Machine-learning estimates (not simulated directly)

The (111) surface of Pd3Se4 (Fd-3m) was studied in ML-DFT (r2SCAN), where its surface energy equals 0.59 J m-2.

Na5LiAsIO7 (I-42m) was studied in ML-DFT (r2SCAN), where its estimated band gap equals 2.87 eV.

ordered Sr0.5Ca3.5Ir3TiO12 (#38) was studied in ML-r2SCAN+U, where its formation enthalpy equals -2.33 eV per atom.

Cu7Au (#12) was studied in ML-DFT (r2SCAN), where its average linear thermal expansion coefficient at 300 K equals 15.4 ppm/K.

Ca3Fe3Sn10As3Br3F24 (#1) was studied in ML-hybrid DFT (HSE06), where its high-frequency dielectric constant equals 3.82.

TaSi2 (0001) covered by Cr (110) was studied in ML-r2SCAN+rVV10 (remark: this method failed a lab check), where its work of separation equals 4.57 J m-2.

the Ti4Co3(102) surface (#24) was studied in ML-DFT (r2SCAN), where its electron work function equals 3.83 eV.

Within ML-DFT (r2SCAN), a-Bi25Se42Sb33 (remark: a learned potential made the glass) is found to have a low-frequency dielectric constant of 37.2.

Within ML-r2SCAN+rVV10, Ca2SbTe2 (P-3) is found to have a formation enthalpy of -1.39 eV per atom.

Within ML-DFT (r2SCAN), the largely disordered Zn/amorphous HfO2 interface (remark: a learned potential made the glass; this method failed a lab check) is found to have a metal gate effective work function of 3.90 eV.

a-Sb8Te59Si33 was studied in ML-r2SCAN+rVV10 (remark: a learned potential made the glass), where its E_form equals 0.02 eV per atom.

Within ML-hybrid DFT (HSE06), GeAs2Te (#47) is found to have an estimated band gap of 0.00 eV.

TaSn2 in contact with Ga2AsSb (001) was studied in ML-DFT (r2SCAN), where its interfacial energy σ equals 0.77 J m-2.

Within ML-DFT (r2SCAN), the point defect V_S× in Sc6SO12 (#148) (at the S-rich extreme) is found to have a defect formation energy of 10.71 eV.

Within ML-r2SCAN+rVV10, K2SCl4 (#123) is found to have a hole effective mass m_p* of 9.3 mₑ.

Within ML-r2SCAN with hybrid band edges, the amorphous Ge0.6Zr0.4O2–1L-MoS2 interface (remark: a learned potential made the glass; this method failed a lab check) is found to have a conduction-edge offset (Ge0.6Zr0.4O2 relative to MoS2) of 1.35 eV.